compound	space group	method	remark	result
PdIr	P4/mmm, tetragonal	ML-DFT (r2SCAN)	-	phonon contribution to the Helmholtz free energy (T = 1000 K) -432 meV per atom
Pm$\bar{3}$m tetrairon nitride (110) deposited on Pnma dicalcium germanide (011)	-	ML-r²SCAN+rVV10 with HSE06 band edges	this method failed a lab check	p-type SBH 0.12 eV